Machine-learning estimates, not calculations

With ML-predicted HSE06, we obtain for Sn on Ga's site next to a vacancy of P in 3C-GaP a charge-conserving binding energy for Sn_Ga(+1) + v_P(+1) → Sn_Ga–v_P(+2) of 0.5 eV.

With ML-estimated HSE06, we obtain for the La_Hf-V_Zr complex in HfZrO4 (Pc) (an ordered alloy) a binding energy (positive if they attract) (Fermi level at the conduction band's bottom) of -0.12 eV.

With ML-HSE06, we obtain for the nearest-neighbour configuration of substitutional Hf on the Al site and Be at a site normally held by Al in α-Al2O3 a binding energy of the +2 complex of 0.04 eV.

Calculations on the Cl-on-C substitution immediately neighbouring the N-on-C substitution in 3C-SiC (F-43m) with ML-estimated HSE06 yield a charge-neutral pair binding energy of 0.19 eV.

With ML-predicted HSE06, we obtain for Al substituting for Si paired with an O_i interstitial in quartz (SiO2) (P3221) (remark: shallow levels aren't counted) a -1/-3 charge-state transition energy above the VBM of 5.19 eV.

With ML-predicted HSE06, we obtain for Ag on the Si sublattice as a nearest neighbour of Co at an interstitial site in c-Si a charge-conserving binding energy for Ag_Si(0) + Co_i(+1) → Ag_Si–Co_i(+1) of 0.7 eV.

With ML-estimated HSE06, we obtain for La on Zr's site next to interstitial Be in monoclinic ZrO2 (P21/c) a binding energy (positive if they attract) (La_Zr(-1) + Be_i(+2) → La_Zr–Be_i(+1)) of 0.62 eV.

With estimated HSE06, we obtain for Br on N's site next to Ti on Si's site in β-Si3N4 (remark: shallow levels aren't counted) a transition level above valence band (+2/+1) of 2.29 eV.

With ML-predicted HSE06, we obtain for the Ta-on-Hf substitution in the first coordination shell of one K atom in place of a host Hf atom in monoclinic HfO2 (remark: shallow levels aren't counted) a ε(+2/+1) referenced to the valence band edge of 0.72 eV.

With ML-r2SCAN, we obtain for Sb_int(-1) in Ge (diamond-cubic) a diffusion barrier of 0.98 eV.

With estimated HSE06, we obtain for C replacing a Ga atom next to a Sn atom occupying a Ga site in beta-Ga2O3 (C2/m) (remark: shallow levels aren't counted) a transition level above valence band (+3/+2) of 0.03 eV.

Calculations on the B_Ge-Sb_Ge pair in rutile GeO2 (P42/mnm) with ML-estimated HSE06 yield a fixed-charge binding energy for B_Ge(0) + Sb_Ge(+1) → B_Ge–Sb_Ge(+1) of 0.3 eV.